Estimates for ideal, clean interfaces

formula; theory; remark; work of separation [J/m²]
CuAl2-structured dimolybdenum boride (101)/aluminum(001) interface; estimated r2SCAN+rVV10; this method has passed no lab check, and failed one on pairs that react; 4.1
FeB-type zirconium monogermanide (001)/fcc aluminum(110) interface; estimated r2SCAN+rVV10; -; 1.91
tantalum nitride (11-20) [P-6m2]/trigonal erbium oxyselenide (0001) interface; estimated r2SCAN+rVV10; this method failed a lab check: work of separation; 2.3
Pm-3m TiRu(100) on F-43m AlP(110); estimated r2SCAN+rVV10; this method failed a lab check: work of separation; 3.17
R-3m Sr3V2O8(0001) on Fm-3m CdO(100); estimated r2SCAN+rVV10; -; 0.67
CsCl-type LiTl(100)/orthorhombic Ru2Si(100) interface; estimated r2SCAN+rVV10; -; 2.72
Pm-3m LaCd(100) on I41/amd Mo2N(001); estimated r2SCAN+rVV10; -; 2.5
orthorhombic cobalt monoboride (001)/tetragonal copper indium diselenide (103) interface; estimated r2SCAN+rVV10; this method failed a lab check: work of separation; 2.08
bcc niobium(111)/hexagonal holmium(10-11) interface; estimated r2SCAN+rVV10; -; 3.29
hexagonal palladium monotelluride (0001)/body-centered tetragonal indium(101) interface; estimated r2SCAN+rVV10; -; 1.91
tetragonal Hf3Si2(100)/orthorhombic Pd2B(101) interface; estimated r2SCAN+rVV10; -; 3.76
hexagonal LaZn5(10-10)/triclinic Nb2Se9(001) interface; estimated r2SCAN+rVV10; this method failed a lab check: work of separation; 2.26
rock-salt mercury polonide (100)/hexagonal AuSn(10-11) interface; estimated r2SCAN+rVV10; -; 1.13
rhombohedral titanium(III) oxide (01-12)/D03 LaMg3(110) interface; estimated r2SCAN+rVV10; -; 1.67
cubic gallium antimonide (100)/cubic barium stannate (100) interface; estimated r2SCAN+rVV10; -; 1.55
rhombohedral cadmium cyanamide (01-12)/cubic lead telluride (100) interface; estimated r2SCAN+rVV10; -; 0.39